Estimates, from a fitted model

# ML-estimated fundamental gap [eV]; ML-estimated shear modulus [GPa]; ML-estimated formation enthalpy [eV/atom]; ML-estimated total thermal conductivity [W m⁻¹ K⁻¹]
BaLaAgSe3 is 2.3 24 -1.8 0.9
ZnGe0.8Si0.2As2 is 1.3 41 -0.22 6.1
Ba2Ni0.38Zn0.62TeO6 is 3.4 48 -2.3 2.0
AgBi(SbS3)2 is 1.2 17 -0.25 0.66
KNSn is 1.4 27 -0.22 3.5
Ba0.95Sr0.05Ga2B2O7 is 5.0 36 -2.7 3.5
Ba2ErNb0.5Sb0.5O6 is 3.8 80 -3.2 2.2
Sn0.99Nd0.01S is 1.1 22 -0.55 1.4
SbTl0.25Ag0.75Se2 is 1.0 15 -0.24 0.36
Rb6MnS3.95O0.05 is 2.4 9 -1.3 1.0
Rb2NaAlCl6 is 7.0 12 -2.2 0.9
K2Li3C3N3O4 is 5.2 17 -1.3 2.0
Ba(AuS2)2 is 1.6 14 -0.75 0.9
Li2SiC3O6 is 5.3 23 -1.9 3.9
Rh2Bi3Se7Br is 0.56 20 -0.42 0.71
Li2EuSiS4 is 2.7 26 -1.6 1.9